Estimated by a model fitted to DFT

ML-predicted HSE06 predicts that the Fe–Be complex (Fe_{Al}–Be_{Al}) in sapphire (Al2O3) has a binding energy E_b for Fermi energy at mid-gap (positive = bound) of 0.21 eV.
ML-estimated HSE06 gives Te on O's site next to interstitial C in alpha-quartz SiO2 (P3221) a binding energy E_b for Fermi energy at the valence band edge (positive = bound) of -0.9 eV.
ML-predicted HSE06 gives the Sc–Lu complex (Sc_{Y}–Lu_{Y}) in bixbyite Y2O3 a binding energy E_b for neutral pair from neutral constituents (positive = bound) of 0.05 eV.
ML-HSE06 predicts that the Be–B complex (Be_{i}–B_{Hf}) in m-HfO2 has a binding energy E_b for neutral pair from neutral constituents (positive = bound) of 5.36 eV.
surrogate HSE06 gives the Na–As complex (Na_{C}–As_{Si}) in 4H-SiC a binding energy E_b for (As_{Si}–Na_{C})′ formed from As_{Si}• + Na_{C}′′ (positive = bound) of 1.96 eV.
ML-predicted HSE06 gives the Nb–Ca complex (Nb_{Sc}–Ca_{Sc}) in cubic Sc2O3 a binding energy E_b for Fermi energy at mid-gap (positive = bound) of 0.65 eV.
ML-HSE06 gives interstitial Cr next to interstitial Fe in diamond cubic Si (Fd-3m) a binding energy E_b for (Cr_{i}–Fe_{i})× formed from Cr_{i}× + Fe_{i}× (positive = bound) of 0.56 eV.
ML-HSE06 predicts that the Mn–Ba complex (Mn_{Al}–Ba_{Al}) in w-AlN has a binding energy E_b for (Ba_{Al}–Mn_{Al})′′ formed from Ba_{Al}′ + Mn_{Al}′ (positive = bound) of -0.42 eV.